Neural-network predictions for known or invented materials

ZnAl2Te4 (100) (I-4)/PtSe2 (0001) (P-3m1) interface, fit 2; ML-r²SCAN+rVV10 (remark: this method failed a lab check); work of separation 0.13 J m-2
Sr2ScGaS5 (Cmc21), interstitial P, in the growth that favours it most; ML-r²SCAN with HSE06 band edges (remark: further charges may be stable); defect formation energy E^f for a mid-gap Fermi level 2.09 eV
crystalline W3HfC4/a-ZrO2 stack, interfacial oxygen 7 nm⁻²; ML-r²SCAN (remark: a learned potential made the glass; this method failed a lab check); eWF 3.98 eV
β-Ga1.5In0.5O3/β-Ga1.5Al0.5O3, pseudomorphic on β-Al1.5In0.25Ga0.25O3(001); an ML model of a dielectric-dependent hybrid + SOC (remark: this method failed a lab check); band offset VBM(β-In0.5Ga1.5O3) − VBM(β-Al0.5Ga1.5O3) 0.18 eV
C16H28V2O10MnS4 (P-1); ML-HSE; estimated energy band gap 2.74 eV
Bi (0001)/1L-h-BN; ML-r²SCAN+rVV10; unrelaxed interfacial cleavage energy 0.23 J m-2
monoclinic Cs2BaAsPO7 (P21/c, No. 14); ML-r²SCAN; high-frequency dielectric constant ε∞ (r2SCAN) 2.67
monoclinic Ra6SeS5 (C2/m, No. 12); ML-r²SCAN+rVV10; CBM effective mass 0.43 m₀
Ga0.375Al0.625Sb/In0.625Al0.3125Ga0.0625As0.75P0.25, pseudomorphic on InP(001); ML-HSE06 + SOC (remark: this method failed a lab check); band offset CBM(In0.625Al0.3125Ga0.0625As0.75P0.25) − CBM(Al0.625Ga0.375Sb) -0.54 eV
orthorhombic CaPd3O6 (Cmmm, No. 65); ML-r²SCAN; high-frequency dielectric constant ε∞ (r2SCAN) 13.3
orthorhombic La3Ag3Zn8 (Immm, No. 71); ML-r²SCAN; bulk elastic modulus 72 GPa
hexagonal Cr (P63/mmc, No. 194), single aluminum impurity atom; ML-r²SCAN; dissolution energy from the elemental solute -0.47 eV
tantalum zirconium oxide glass (Zr/(Ta+Zr) = 0.07); ML-r²SCAN (remark: a learned potential made the glass); zero-frequency dielectric constant 19.5
tetragonal LiRhPdSb (P-4m2, No. 115); ML-r²SCAN; ΔEf -0.56 eV atom⁻¹
HfZrCoNi (F-43m), (110) surface; ML-r²SCAN; surface energy per unit area 1.87 J m-2
Ti (Im-3m), dilute P solute; ML-r²SCAN; dissolution energy from the elemental solute -2.01 eV
CuTa/a-HfO2 stack; ML-r²SCAN (remark: a learned potential made the glass; this method failed a lab check); eWF 3.87 eV
monoclinic Mg9N7(010) slab (C2/m, No. 12); ML-r²SCAN; vacuum work function 3.94 eV
TaBiLaGeOx glass (Ta:Bi:La:Ge = 43:32:20:5); ML-r²SCAN with HSE06's shift (remark: a learned potential made the glass; this method failed a lab check); estimated Tauc bandgap Eg 4.11 eV
tetragonal Hf2ReIr(111) slab (P4/mmm, No. 123); ML-r²SCAN; vacuum work function 4.49 eV
Ge2RuO6 (P42/mnm); ML-r²SCAN; ΔEf -1.58 eV atom⁻¹
As–Te–Se glass (42 at.% As, 10 at.% Te and 48 at.% Se); ML-r²SCAN with HSE06's shift (remark: a learned potential made the glass; this method failed a lab check); estimated Tauc bandgap Eg 1.29 eV
AgInS2 (Pna21), interstitial S, in the growth that favours it most; ML-r²SCAN with HSE06 band edges (remark: further charges may be stable); defect formation energy E^f for a mid-gap Fermi level 1.31 eV
SbCo on amorphous ZrO2 with 4.5 O/nm² between them; ML-r²SCAN (remark: a learned potential made the glass); work of separation with slabs frozen at the interface geometry 1.84 J m-2